Rough figures, taken from calculations and perturbed at random.

Property: binding energy (positive if they attract) (between neutral defects); system: Al on Zn's site next to Sn on In's site in InGaZnO4 (P2/m, an ordered alloy); approximate HSE06 value: about -0.57 eV.
Modelling the Al0.25Ga0.75As/GaAs(001) heterojunction with an interfacial Te_As defect (at a coverage of 1.56 × 10¹⁴ atoms cm⁻²) with approximate HSE06, one finds that the segregation energy (from the interior of GaAs) is 0.0 eV.
Note on tin substituting for indium paired with zinc on the gallium site in InGaZnO4 (#10, ordered mixed crystal): transition level above valence band (+1/0) with approximate HSE06 is 0.21 eV.
In this work, the shift of the band offsets (Al0.25Ga0.75N less GaN) for the In-for-Al or In-for-Ga substitution at the heterointerface of Al0.25Ga0.75N on (0001)-oriented GaN (at a coverage of 0.71 × 10¹⁴ atoms cm⁻²) at the approximate r²SCAN level is -0.03 eV.
Approximate r²SCAN | Sb in place of P at the interface of In0.5Al0.5P on In0.5Ga0.5P(001) (1.55×10¹⁴ per cm²) | segregation energy (from the interior of In0.5Al0.5P) | about -0.2 eV
Going by approximate r²SCAN, the segregation energy (from the interior of Si0.5Ge0.5) for Si0.5Ge0.5 on (111) Si with Al substitution for either Ge or Si at the interface (at a coverage of 0.65 × 10¹⁴ atoms cm⁻²) (remark: the alloy is an ordered stand-in) should be about 0.08 eV.
In the case of hafnium substituting for germanium paired with a germanium vacancy defect in α-quartz GeO2 (remark: v_Ge can rearrange into a lower defect), the binding energy (positive if they attract) (between neutral defects) from approximate HSE06 is about 1.6 eV.
For Ga on Zn's site next to Sn on Zn's site in wurtzite ZnO (P63mc), the approximate PBE0 transition level above valence band (+3/+1) is about 2.5 eV.
With exchange and correlation described by approximate HSE06, the binding energy (positive if they attract) (Fermi level at the valence band's top) for iron substituting for gallium paired with indium substituting for gallium in wurtzite GaN (#186) is about 0.2 eV.
The value we adopt for the approximate r²SCAN migration barrier (in all three dimensions) of sulfur diffusing interstitially in BAs (#216, zinc-blende, net charge 0) is about 1.0 eV.
Entry for Si in place of Al or Ga at the interface of Al0.5Ga0.5As on GaAs(001) (1.56×10¹⁴ per cm²): approximate HSE06 energy relative to the main interface site (in place of Ga, in the interior of Al0.5Ga0.5As) = 0.02 eV.
Going by approximate PBE0, the transition level above valence band (+5/+4) for carbon substituting for oxygen paired with chlorine substituting for oxygen in alpha-Al2O3 (#167) (remark: C_O–Cl_O(+5) may not be converged; C_O–Cl_O(+4) may not be converged; the host may rearrange around C_O–Cl_O(+4); the host may rearrange around C_O–Cl_O(+5)) should be 1.9 eV.
For diffusion of the Ti_Rh-Vac_Rh complex in Rh (#225, fcc), approximate r²SCAN gives the migration barrier (in all three dimensions) as about 1.5 eV.
When a Σ7(123) grain boundary in Rh with H in hole 1 and S in hole 3 and H for its roomy atom and P for its tight atom is treated with approximate r2SCAN (VASP, on a learned potential's structure, cutoff ev: 450, mesh ang: 32, semicore: True), the segregation energy per defect is about -0.7 eV.
In the approximate r²SCAN description of nitrogen on the oxygen site paired with nitrogen on the oxygen site in sinoite (Si2N2O), the transition level above valence band (+1/0) is 0.9 eV.
Our approximate HSE06 estimate of the transition level above valence band (+1/0) for fluorine substituting for oxygen paired with yttrium substituting for hafnium in hafnon (HfSiO4) is -0.05 eV.
